Rough figures, taken from calculations and perturbed at random

α-aluminium oxide, pair made of a substitutional Si impurity at the Al site and a substitutional La impurity at the Al site by approximate HSE06 => complex binding energy for neutral defects (positive if bound) 0.32 eV
β-trisilicon tetranitride, pair made of a Si-on-N antisite defect and a substitutional P impurity at the Si site by approximate HSE06 (remark: P_Si–Si_N(0) can rearrange into a lower defect; P_Si–Si_N can rearrange into a lower defect) => complex binding energy for (P_Si-Si_N)⁰ from P_Si⁺ + Si_N⁻ (positive if bound) 2.95 eV
cubic Y2O3 (Ia-3), interstitial H next to interstitial O by approximate HSE06 => complex binding energy for (Hᵢ-Oᵢ)²⁺ from Hᵢ⁺ + Oᵢ⁺ (positive if bound) 0.01 eV
bixbyite In2O3 (Ia-3), Ga on In's site next to Mo on In's site by approximate HSE06 => complex binding energy for EF at midgap (positive if bound) 0.15 eV
monoclinic indium gallium zinc oxide (No. 10), pair made of an O self-interstitial and a Ga-on-Zn antisite defect, modeled as an ordered alloy by approximate HSE06 => complex binding energy for (Ga_Zn-Oᵢ)⁺ from Ga_Zn⁺ + Oᵢ⁰ (positive if bound) -0.13 eV
zinc-blende gallium(III) antimonide (No. 216), pair made of a missing Ga atom and a substitutional Zn impurity at the Ga site by approximate HSE06 => complex binding energy for (Zn_Ga-v_Ga)³⁻ from Zn_Ga⁻ + v_Ga²⁻ (positive if bound) -0.19 eV
4H-carborundum, pair made of a missing Si atom and a substitutional P impurity at the C site by approximate HSE06 (remark: P_C–v_Si(0) can rearrange into a lower defect; P_C–v_Si can rearrange into a lower defect; v_Si can rearrange into a lower defect) => complex binding energy for (P_C-v_Si)⁰ from P_C⁺ + v_Si⁻ (positive if bound) 3.05 eV
zinc-blende GaAs (F-43m), Be on Ga's site next to a vacancy of Ga by approximate HSE06 (remark: Be_Ga–v_Ga can rearrange into a lower defect) => (2−/3−) triple acceptor level below the conduction band 0.53 eV
anatase titanium(IV) oxide (No. 141), Mg diffusing interstitially, q=+2 by approximate HSE06 => three-dimensional migration energy 0.62 eV
ordered ferroelectric hafnium zirconate (No. 7), Ti diffusing interstitially, q=+4 by approximate r2SCAN (remark: The lowest form's or the saddle's largest moves, in the smaller cell and then in HSE06, add up to over 0.8 Å, so HSE06's value is less sure) => migration energy (Em) parallel to [1 0 0] 2.38 eV
m-hafnium dioxide, pair made of a substitutional C impurity at the O site and a substitutional Ba impurity at the Hf site by approximate HSE06 (remark: the host may rearrange around Ba_Hf(0)) => complex binding energy for neutral defects (positive if bound) 5.33 eV
cubic carbon (No. 227), pair made of a substitutional S impurity and a substitutional As impurity by approximate HSE06 (remark: As_C–S_C(0) has rearranged away from the named sites; the host may rearrange around As_C–S_C(0)) => complex binding energy for EF at midgap (positive if bound) -0.51 eV
B1 magnesium monoxide, pair made of a substitutional Sc impurity at the Mg site and a substitutional N impurity at the O site by approximate HSE06 => complex binding energy for (N_O-Sc_Mg)⁺ from N_O⁰ + Sc_Mg⁺ (positive if bound) 0.03 eV
diamond-cubic elemental silicon (No. 227), vacancy-mediated C diffusion on the Si sublattice, q=-1, unpaired electrons: 1 by approximate r2SCAN => three-dimensional migration energy 3.05 eV
monoclinic zirconium oxide, pair made of a substitutional Si impurity at the Zr site and a substitutional Ga impurity at the Zr site by approximate HSE06 (remark: the host may rearrange around Ga_Zr–Si_Zr(+1); the host may rearrange around Ga_Zr–Si_Zr(+2)) => (2+/+) double donor level above the valence band 0.02 eV
monoclinic gallia, pair made of the Li interstitial and a substitutional C impurity at the O site by approximate HSE06 (remark: the host may rearrange around C_O–Li_i(+3); the host may rearrange around C_O–Li_i(+4)) => (4+/3+) transition level above the valence band 2.05 eV
rhombohedral lithium metatantalate (No. 161), Au diffusing interstitially, q=+3 by approximate HSE06 => three-dimensional migration energy 2 eV
cubic boron nitride (No. 216), pair made of a missing B atom and a substitutional Mg impurity at the B site by approximate HSE06 (remark: Mg_B–v_B(-4) may not be converged; Mg_B–v_B can rearrange into a lower defect) => (3−/4−) transition level above the valence band 5.3 eV
hexagonal lanthanum(III) oxide, substitutional N impurity at the O site by approximate HSE06 => (0/−) acceptor level above the valence band 2.11 eV
quartz (silicon(IV) oxide) (No. 154), pair made of a substitutional F impurity at the O site and a substitutional Al impurity at the Si site by approximate HSE06 => complex binding energy for (Al_Si-F_O)⁺ from Al_Si⁰ + F_O⁺ (positive if bound) 1.05 eV
wurtzite gallium mononitride (No. 186), pair made of a substitutional C impurity at the N site and a substitutional As impurity at the N site by approximate HSE06 => (+/0) donor level above the valence band 1.63 eV
zircon-type hafnium(IV) silicate (No. 141), Co diffusing interstitially, q=0, unpaired electrons: 1 by approximate r2SCAN => migration energy (Em) parallel to [0 0 1] 0.44 eV
2H-tungsten(IV) sulfide (No. 194), pair made of a missing S atom and a substitutional Nb impurity at the W site by approximate HSE06 => complex binding energy for (Nb_W-v_S)⁻ from Nb_W⁻ + v_S⁰ (positive if bound) 0.21 eV
cubic cadmium(II) telluride, pair made of a substitutional Ga impurity at the Cd site and a substitutional Ag impurity at the Cd site by approximate HSE06 => complex binding energy for (Ag_Cd-Ga_Cd)⁰ from Ag_Cd⁻ + Ga_Cd⁺ (positive if bound) -0.02 eV
zinc-blende SiGe, pair made of a missing Ge atom and a substitutional Sn impurity at the Ge site, modeled as an ordered alloy by approximate HSE06 (remark: Sn_Ge–v_Ge(-1) can rearrange into a lower defect; Sn_Ge(0) can rearrange into a lower defect; v_Ge(-1) can rearrange into a lower defect) => complex binding energy for (Sn_Ge-v_Ge)⁻ from Sn_Ge⁰ + v_Ge⁻ (positive if bound) 0.51 eV
wurtzite aluminium nitride, pair made of a substitutional Li impurity at the Al site and a substitutional Be impurity at the Al site by approximate HSE06 => complex binding energy for neutral defects (positive if bound) 1.11 eV
diamond-cubic germanium (No. 227), vanadium diffusing interstitially, q=+2, unpaired electrons: 3 by approximate r2SCAN => three-dimensional migration energy 1.09 eV
GeO2 (P42/mnm), P migration by the interstitial mechanism, rutile, charge +5 by approximate r2SCAN (remark: r2SCAN's barrier changed by +0.40 eV from the smaller supercell to the larger, so it may not be converged in the cell's size) => migration energy (Em) parallel to [0 0 1] 2.12 eV
2H-molybdenum(IV) sulfide, pair made of a missing S atom and a substitutional O impurity at the S site by approximate HSE06 => (0/−) acceptor level above the valence band 0.51 eV